Learned estimates of DFT results for possibly hypothetical materials (not calculations).

With ML-HSE06 hybrid DFT, we obtain for K3ClF2 (Immm) an estimated band gap of 6.98 eV.

Calculations on neutral Va_Ga in ScFeGa (C2/m) (Ga-rich) with ML-r2SCAN meta-GGA yield a formation energy of 2.11 eV.

With ML-r²SCAN+U, we obtain for Nb6Bi18SeS2O48 (P-1) an estimated band gap of 2.45 eV.

With ML-r2SCAN meta-GGA, we obtain for amorphous Al0.9Ta0.1Ox (remark: a learned potential made the glass) an ε(0) of 9.6.

Calculations on Sn(TeO3)2 (Pa-3) with ML-r2SCAN meta-GGA yield a high-frequency dielectric constant ε∞ (r2SCAN) of 3.59.

With an ML model of the study of adsorption in HSE06 (starting from r²SCAN's structures), we obtain for a (010) slab of HfMn3 (Cmcm) a HSE06 adsorption energy of H of -0.91 eV.

With ML-r2SCAN meta-GGA, we obtain for Cr3Ni26W3 (P1) a shear elastic modulus of 99 GPa.

Calculations on tin dissolved at low concentration in face-centered cubic Pt with ML-r2SCAN meta-GGA yield a solution energy relative to the elemental solute of -1.45 eV.

Calculations on NaDyF4 (P3) with ML-HSE06 hybrid DFT yield an ε∞ of 2.25.

Calculations on the In(101)/ML WSi2N4 contact with ML-r²SCAN+rVV10 yield a work per unit area to rigidly separate the interface of 0.32 J/m2.

Calculations on Zn(0001)/InTaO4(010) with ML-r²SCAN+rVV10 with HSE06 band edges yield an n-type SBH of 1.69 eV.

With ML-r2SCAN meta-GGA, we obtain for Cs4Rb2Ti2O7 (P21/c) (remark: without LO-TO splitting) a top zone-centre optical mode of 807 cm⁻¹.